formula, symmetry, method, negative ratio of transverse to axial strain
tetragonal ScRh₅In₄, "P4/mmm, No. 123", ML-r²SCAN, 0.336
tetragonal Zr₅Ag₄Al, "P4/mmm, No. 123", ML-r²SCAN, 0.350